Properties predicted by machine learning for possibly hypothetical materials

Within ML-r2SCAN+rVV10 with HSE06 band edges, the HfGeO₄ (001)/Pd (001) interface is found to have a Schottky barrier height for electrons of 2.32 eV.

N₃₃Sb₃₁ (P3m1, #156) was studied in ML-r²SCAN (remark: without LO-TO splitting), where its ω_max(Γ) equals 893 cm^-1.

Within ML-r²SCAN, a (111) slab of BaTi₂O₅ (barium dititanate) (Pbam, #55) is found to have an ionization energy of 5.66 eV.

Within ML-r²SCAN, As₇B₅GeNb₆ (P4/mbm, #127) is found to have a predicted energy band gap of 0.00 eV.

Within ML-r2SCAN+U, NiO₈S₂Sr (P2₁/c, #14) is found to have a shear modulus G of 36.8 GPa.

Within ML-LDA, CSb₇ (P2/m, #10) is found to have a shear modulus G of 20.4 GPa.

Within ML-r²SCAN, AlB₅Ti₄ (Pmma, #51) is found to have a mean linear CTE at room temperature of 6.4 10⁻⁶/K.

Within ML-r²SCAN, Yb on AlP(110) is found to have an interfacial energy of -1.32 J/m^2.

Within ML-r2SCAN+rVV10, Cs₂P₂S₆ (Immm, #71) is found to have a predicted energy band gap of 2.16 eV.

Ca3Cu3Sc3InO12 (P-1) was studied in ML-r²SCAN, where its me* equals 7.9 m_0.

AsGaSi₄ (P6₃mc, #186) was studied in ML-HSE, where its ε∞ equals 10.9.

Ga4Cu2Ni21Ru15 (Pc) was studied in ML-r2SCAN+rVV10, where its shear modulus G equals 103 GPa.

Within ML-r2SCAN+rVV10, trigonal MgI₂ (0001) deposited on tetragonal TeO₂ (110) (remark: this method failed a lab check) is found to have an ideal work of separation (W_sep) of 0.17 J/m^2.

Within ML-r²SCAN, AlLi₃O₄Sr (P1̄, #2) is found to have a shear modulus G of 56 GPa.

a-Ta-Al-Zn-Ti-O (cation ratio Ta:Al:Zn:Ti = 60:24:10:6) was studied in ML-r2SCAN+rVV10 (remark: a learned potential made the glass), where its ΔEf equals -2.99 eV/atom.

the interface between ZrW₂ and AlGaN₂ (0001̄) was studied in ML-r2SCAN with HSE06 band edges (remark: this method failed a lab check), where its Schottky barrier height for electrons equals 0.97 eV.

Ba₂CoO₆Te (C2/m, #12) was studied in ML-r2SCAN+U, where its effective mass of holes equals 5.4 m_0.

A dilute solid solution of molybdenum in Cr (chromium) (Im3̄m, #229) was studied in ML-r²SCAN, where its enthalpy of dissolution of the solute from its elemental form equals 0.59 eV.

Within ML-r2SCAN+rVV10, Ba₂Bi₂SeTe₄ (P3̄m1, #164) is found to have a mean κ_lat at room temperature with no phonon–isotope scattering (r2SCAN phonon BTE) of 1.22 W/m-K.

Fe₃IrW₂ (R3̄m, #166) was studied in ML-r²SCAN, where its intraband plasma frequency equals 2.89 eV.

O₉Si₄Sr (Pm, #6) (temp. 300 K) was studied in ML-r²SCAN, where its phonon thermal conductivity of the isotopically pure crystal equals 2.48 W/m-K.

The (101) surface of CaCoPN (P4/nmm) was studied in ML-r²SCAN, where its E_vac − EF equals 2.64 eV.

Within ML-r2SCAN+rVV10, AsBaNa (Pnma, #62) is found to have a predicted energy band gap of 1.34 eV.

a hexagonal WC (112̄0) contact on cubic CoAl₂O₄ (110), lattice match 2 was studied in ML-r2SCAN+rVV10 with HSE06 band edges (remark: this method failed a lab check), where its Schottky barrier height for electrons equals 2.70 eV.

Within ML-r²SCAN, InPt₇Zr₄ (P1̄, #2) is found to have a predicted energy band gap of 0.00 eV.

Within ML-HSE, C₁₆Si₁₅W (Cm, #8) is found to have a predicted energy band gap of 1.69 eV.

Within ML-r2SCAN+U, CrCs₂F₆ (Fm3̄m, #225) is found to have an effective mass of holes of 26.6 m_0.

Within ML-r2SCAN+rVV10, double-layer CrSbSe₄ (remark: this method failed a lab check) is found to have a work of adhesion (Wad) of 0.304 J/m^2.

Within ML-r2SCAN+rVV10 with HSE06 band edges, rhombohedral UO₂F₂ (0001) covered by chalcopyrite MgGeAs₂ (001) is found to have a valence band offset (MgGeAs₂ relative to UO₂F₂) of 3.03 eV.

titanium-cobalt-boron metallic glass (61 at.% Ti, 28 at.% Co and 11 at.% B) was studied in ML-r²SCAN (remark: a learned potential made the glass; the modulus is about 15% above a fully relaxed glass's), where its Young's modulus (Y) equals 121 GPa.

Within ML-r²SCAN, the interface between CoZn₁₃ and 4H-SiC (0001) is found to have an interfacial energy of 1.67 J/m^2.

In0.5625Al0.4375As0.375P0.625/In0.25Al0.75As0.4375P0.5625 on GaSb(001) was studied in ML-HSE06 + spin-orbit coupling (remark: this method failed a lab check), where its valence band offset (In₀.₅₆₂₅Al₀.₄₃₇₅As₀.₃₇₅P₀.₆₂₅ relative to In₀.₂₅Al₀.₇₅As₀.₄₃₇₅P₀.₅₆₂₅) equals 0.00 eV.